Task: estimate the ML-r²SCAN result for NpScMn2Ge2 [P-3m1].
Answer: sunlight absorbed by an opaque piece 50.4 %

Q: What does ML-r²SCAN give for FeCaPd6 [P4/mmm]?
A: The sunlight absorbed by an opaque piece is 37.1 %.

Q: What does ML-r²SCAN give for HfRh3Bi2 [P-3m1]?
A: The sunlight absorbed by an opaque piece is 45.7 %.

Task: estimate the ML-r²SCAN result for Hf4Rh2ZrIn [R-3m].
Answer: sunlight absorbed by an opaque piece 42.8 %